Estimates, from a fitted model

For each compound: ML-estimated band-gap energy [electron volts]; ML-estimated Debye θ [kelvins]; ML-estimated volume per atom [Å³]
HoBr2.85Cl0.15: 4.90 144 34
FeCd7S6Cl5 [P-1, triclinic]: 2.25 215 23
K2Ni(SO3)2: 3.97 348 14.9
Tm2W2S2O13: 3.87 300 13.3
Ta4HgS11: 0.92 209 21
Lu7TlSe11: 1.75 198 27
Cs2TaV2Se6: 0.56 160 28
In0.3Sn0.7Bi2Te4: 0.26 151 33